Estimated by a model fitted to DFT

bixbyite In2O3 in Ia-3, defect pair of a Sb substitutional on In and a Lu substitutional on In by estimated DFT-HSE06 → binding energy of the complex ((Lu(In)-Sb(In))^{+2} from Lu(In)^{0} + Sb(In)^{+2}, isolated defects minus complex) 0.06 eV
w-AlN, defect pair of H in an interstitial position and a Ti substitutional on Al by surrogate DFT-HSE06 → binding energy of the complex (neutral defects, isolated defects minus complex) 2.6 eV
4H-SiC, defect pair of a native C interstitial and an As substitutional on C by surrogate DFT-HSE06 → binding energy of the complex (neutral defects, isolated defects minus complex) 1.18 eV
monoclinic HfO2, defect pair of H in an interstitial position and Cu in an interstitial position by ML-estimated DFT-HSE06 → binding energy of the complex (Fermi energy at mid-gap, isolated defects minus complex) 0.02 eV
MgO in Fm-3m, Ti on Mg's site next to interstitial vanadium (V, which isn't a vacancy) by ML-estimated DFT-HSE06 → binding energy of the complex (neutral defects, isolated defects minus complex) 0.92 eV
α-Al2O3 in R-3c, defect pair of H in an interstitial position and an Y substitutional on Al by ML-estimated DFT-HSE06 → binding energy of the complex (neutral defects, isolated defects minus complex) 0.13 eV
zincite (ZnO), defect pair of Mn in an interstitial position and a Cd substitutional on Zn by ML-estimated DFT-HSE06 → binding energy of the complex ((Cd(Zn)-Mn(i))^{+1} from Cd(Zn)^{0} + Mn(i)^{+1}, isolated defects minus complex) 0.29 eV
monoclinic HfZrO4 in Pc, defect pair of a Re substitutional on Zr and a La substitutional on Zr, alloy in an ordered configuration by ML-DFT-HSE06 → binding energy of the complex ((La(Zr)-Re(Zr))^{0} from La(Zr)^{-1} + Re(Zr)^{+1}, isolated defects minus complex) 0.29 eV
rhombohedral LaAlO3 in R-3c, defect pair of Ni in an interstitial position and a Fe substitutional on Al by estimated DFT-HSE06 → binding energy of the complex ((Fe(Al)-Ni(i))^{0} from Fe(Al)^{-1} + Ni(i)^{+1}, isolated defects minus complex) 0.69 eV
hexagonal La2O3, defect pair of K in an interstitial position and a S substitutional on O by ML-DFT-HSE06 → binding energy of the complex (neutral defects, isolated defects minus complex) 0.27 eV
zinc-blende SiGe in F-43m, P on Si's site next to Se on Ge's site, an ordered alloy by ML-DFT-HSE06 → binding energy of the complex ((P(Si)-Se(Ge))^{+1} from P(Si)^{+1} + Se(Ge)^{0}, isolated defects minus complex) 0.84 eV
molybdenite (MoS2) in P6_3/mmc, defect pair of N in an interstitial position and a Be substitutional on Mo by surrogate DFT-HSE06 → binding energy of the complex (Fermi energy at mid-gap, isolated defects minus complex) 1.84 eV
diamond-cubic Ge in Fd-3m, defect pair of Ni in an interstitial position and Li in an interstitial position by ML-DFT-HSE06 → binding energy of the complex (Fermi energy at mid-gap, isolated defects minus complex) 0.11 eV
2H-WS2 in P63/mmc, Mo on W's site next to Ti on W's site by surrogate DFT-HSE06 → binding energy of the complex (Fermi energy at mid-gap, isolated defects minus complex) -0.19 eV
monoclinic InGaZnO4 in P2/m, defect pair of a Ga vacancy defect and a Si substitutional on Ga, alloy in an ordered configuration by surrogate DFT-HSE06 → binding energy of the complex (Fermi energy at mid-gap, isolated defects minus complex) 0.93 eV
cubic C in Fd-3m, defect pair of F in an interstitial position and substitutional Si by ML-predicted DFT-HSE06 → binding energy of the complex (neutral defects, isolated defects minus complex) 0.55 eV
cubic BAs in F-43m, defect pair of O in an interstitial position and an As vacancy defect by estimated DFT-HSE06 → binding energy of the complex (Fermi energy at the conduction band edge, isolated defects minus complex) 2.51 eV
rutile TiO2, defect pair of a native Ti interstitial and a Sb substitutional on Ti by ML-estimated DFT-HSE06 → binding energy of the complex ((Sb(Ti)-Ti(i))^{+2} from Sb(Ti)^{0} + Ti(i)^{+2}, isolated defects minus complex) 0.17 eV
zinc blende AlAs in F-43m, defect pair of an O substitutional on As and a Nb substitutional on Al by ML-predicted DFT-HSE06 → binding energy of the complex ((Nb(Al)-O(As))^{+1} from Nb(Al)^{0} + O(As)^{+1}, isolated defects minus complex) 1.05 eV
h-BN in P6_3/mmc, defect pair of K in an interstitial position and a N antisite on the B site by ML-DFT-HSE06 → binding energy of the complex (neutral defects, isolated defects minus complex) 3.1 eV
wurtzite GaN in P63mc, As on Ga's site next to As on Ga's site by surrogate DFT-HSE06 → binding energy of the complex ((As(Ga)-As(Ga))^{0} from As(Ga)^{0} + As(Ga)^{0}, isolated defects minus complex) 0.59 eV
monoclinic ZrO2 in P21/c, W on Zr's site next to Y on Zr's site by estimated DFT-HSE06 → binding energy of the complex ((W(Zr)-Y(Zr))^{+1} from W(Zr)^{+2} + Y(Zr)^{-1}, isolated defects minus complex) 0.58 eV
alpha-quartz SiO2 in P3221, As on Si's site next to Y on Si's site by ML-predicted DFT-HSE06 → binding energy of the complex ((As(Si)-Y(Si))^{+2} from As(Si)^{+1} + Y(Si)^{+1}, isolated defects minus complex) 0.07 eV
beta-Si3N4, defect pair of a Re substitutional on Si and a B substitutional on Si by ML-estimated DFT-HSE06 → binding energy of the complex ((B(Si)-Re(Si))^{+1} from B(Si)^{-1} + Re(Si)^{+2}, isolated defects minus complex) 1.39 eV
β-Ga2O3 in C2/m, defect pair of Ni in an interstitial position and a Zn substitutional on Ga by ML-predicted DFT-HSE06 → binding energy of the complex (Fermi level at the host's own trapped hole's level, isolated defects minus complex) 0.14 eV
2H-WSe2 in P6_3/mmc, defect pair of a Ge substitutional on W and a Cl substitutional on Se by ML-predicted DFT-HSE06 → binding energy of the complex (neutral defects, isolated defects minus complex) 1.64 eV
rutile SnO2, defect pair of a Mn substitutional on Sn and a C substitutional on O by ML-DFT-HSE06 → binding energy of the complex ((C(O)-Mn(Sn))^{+3} from C(O)^{+2} + Mn(Sn)^{+1}, isolated defects minus complex) 2.14 eV
cubic Sc2O3 in Ia-3, As on Sc's site next to Sn on Sc's site by estimated DFT-HSE06 → binding energy of the complex ((As(Sc)-Sn(Sc))^{+1} from As(Sc)^{0} + Sn(Sc)^{+1}, isolated defects minus complex) 0.23 eV
ZB GaAs, defect pair of H in an interstitial position and a La substitutional on Ga by ML-predicted DFT-HSE06 → binding energy of the complex ((La(Ga)-H(i))^{-1} from La(Ga)^{0} + H(i)^{-1}, isolated defects minus complex) 0.29 eV
tetragonal ZrSiO4 in I4_1/amd, defect pair of Fe in an interstitial position and a P substitutional on O by ML-estimated DFT-HSE06 → binding energy of the complex ((P(O)-Fe(i))^{-1} from P(O)^{-1} + Fe(i)^{0}, isolated defects minus complex) 0.57 eV
zinc-blende InP in F-43m, Sr on In's site next to a vacancy of In by ML-DFT-HSE06 → binding energy of the complex ((Sr(In)-Vac(In))^{+1} from Sr(In)^{+1} + Vac(In)^{0}, isolated defects minus complex) 1.57 eV
cubic CaF2 in Fm-3m, defect pair of a Sn substitutional on Ca and a P substitutional on F by ML-predicted DFT-HSE06 → binding energy of the complex (Fermi energy at mid-gap, isolated defects minus complex) 3.03 eV